Estimated by a model fitted to DFT

We ran surrogate HSE06 on interstitial hydrogen (H_{i}) diffusion in SiO2 (No. 154) (α-quartz, -1 charge state) and found that its migration barrier is 0.73 eV.
When interstitial molybdenum (Mo_{i}) diffusion in BAs (No. 216) (zinc-blende, +3 charge state) is calculated with ML-estimated r²SCAN, the migration barrier is 2.73 eV.
We ran ML-estimated r²SCAN on Co migration by the interstitial mechanism in HfSiO4 (I41/amd) (zircon-type, charge +3) and found that its migration barrier is 1.04 eV.
When Cr migration by the interstitial mechanism in BN (F-43m) (zinc-blende, charge +1) is calculated with estimated r²SCAN, the migration barrier is 2.15 eV.
We ran ML-predicted HSE06 on interstitial rhenium (Re_{i}) diffusion in Al2O3 (No. 167) (corundum, neutral) and found that its migration barrier is 2.1 eV.
When Mn migration by the interstitial mechanism in SiC (P63mc) (4H, charge +1) is calculated with ML-estimated r²SCAN, the migration barrier is 3.29 eV.
We ran ML-estimated r²SCAN on V_{Zr}-mediated Y_{Zr} diffusion in ZrN (No. 225) (rock-salt) and found that its migration barrier is 3.87 eV.
We ran ML-predicted r²SCAN on interstitial vanadium diffusion in TaLiO3 (No. 161) (rhombohedral, +2 charge state) and found that its migration barrier is 1.9 eV.
When P migration by the interstitial mechanism in GaAs (F-43m) (zinc-blende, charge 0) is calculated with estimated r²SCAN, the migration barrier is 0.7 eV.
We ran ML-r²SCAN on Ag migration by the vacancy mechanism in CoSi2 (Fm-3m) (fluorite-type, on Si's site, paired with a vacancy of Si) and found that its migration barrier is 1.82 eV.
We ran surrogate r²SCAN on interstitial hydrogen (H_{i}) diffusion in ZnO (No. 186) (wurtzite, -1 charge state) and found that its migration barrier is 1.05 eV.
We ran ML-estimated HSE06 on interstitial arsenic (As_{i}) diffusion in YOF (No. 166) (rhombohedral, -1 charge state) and found that its migration barrier is 1.13 eV.
We ran ML-predicted r²SCAN on interstitial ruthenium (Ru_{i}) diffusion in ZrO2 (No. 14) (monoclinic, +3 charge state) and found that its migration barrier is 3.25 eV.
We ran ML-r²SCAN on Zr migration by the interstitial mechanism in WSe2 (P63/mmc) (bulk 2H, charge +2) and found that its migration barrier is 1.72 eV.
We ran surrogate HSE06 on interstitial rhenium (Re_{i}) diffusion in Ge (No. 227) (diamond-cubic, neutral) and found that its migration barrier is 0.94 eV.
We ran surrogate r²SCAN on V_{O}-mediated Br_{O} diffusion in SnO2 (No. 136) (rutile, +1 charge state) and found that its migration barrier is 3.04 eV.
When F migration by the interstitial mechanism in GaN (P63mc) (wurtzite, charge +1) is calculated with surrogate r²SCAN, the migration barrier is 1.71 eV.
When interstitial tin (Sn_{i}) diffusion in GaSb (No. 216) (zinc-blende, +2 charge state) is calculated with surrogate HSE06, the migration barrier is 1.22 eV.
We ran ML-predicted r²SCAN on N migration by the vacancy mechanism in HfO2 (P21/c) (monoclinic, on O's site, paired with a vacancy of O, charge +3) and found that its migration barrier is 1.96 eV.
When interstitial antimony (Sb_{i}) diffusion in AlN (No. 186) (wurtzite, +1 charge state) is calculated with ML-estimated HSE06, the migration barrier is 1.63 eV.
We ran surrogate r²SCAN on interstitial silver (Ag_{i}) diffusion in C (No. 227) (diamond-cubic, neutral) and found that its migration barrier is 1.78 eV.
When interstitial silicon (Si_{i}) diffusion in ZnTe (No. 216) (zinc-blende, neutral) is calculated with ML-estimated r²SCAN, the migration barrier is 0.51 eV.
When V_{Ti}-mediated Be_{Ti} diffusion in TiO2 (No. 136) (rutile, -6 charge state) is calculated with ML-predicted r²SCAN, the migration barrier is 1.42 eV.
We ran ML-estimated r²SCAN on interstitial silver (Ag_{i}) diffusion in MgO (No. 225) (rock-salt, +2 charge state) and found that its migration barrier is 0.79 eV.
When interstitial molybdenum (Mo_{i}) diffusion in AlLaO3 (No. 167) (rhombohedral, +6 charge state) is calculated with estimated r²SCAN, the migration barrier is 3.61 eV.
When Pd migration by the interstitial mechanism in BeO (P63mc) (wurtzite, charge 0) is calculated with ML-predicted r²SCAN, the migration barrier is 0.57 eV.
We ran ML-predicted HSE06 on interstitial palladium (Pd_{i}) diffusion in AlAs (No. 216) (zinc-blende, neutral) and found that its migration barrier is 0.47 eV.
When interstitial bromine (Br_{i}) diffusion in Sc2O3 (No. 206) (bixbyite, -1 charge state) is calculated with surrogate r²SCAN, the migration barrier is 1.65 eV.
We ran ML-predicted r²SCAN on Ba migration by the interstitial mechanism in In2O3 (Ia-3) (bixbyite, charge +2) and found that its migration barrier is 2.01 eV.
When interstitial chromium (Cr_{i}) diffusion in InP (No. 216) (zinc-blende, neutral) is calculated with ML-estimated r²SCAN, the migration barrier is 0.66 eV.
When interstitial indium (In_{i}) diffusion in GeO2 (No. 136) (rutile, +3 charge state) is calculated with ML-estimated r²SCAN, the migration barrier is 0.56 eV.
We ran ML-HSE06 on interstitial iodine (I_{i}) diffusion in Al5Y3O12 (No. 230) (garnet, +1 charge state) and found that its migration barrier is 1.09 eV.